formula, functional, remark, formation energy E_f [eV/atom]
glassy As22S51Sb14Si13, ML-r²SCAN+D3, a learned potential made the glass, -0.30
"glassy SiAlOxNy (Si:Al = 69:31, O:N = 82:18)", ML-r2SCAN, a learned potential made the glass, -2.57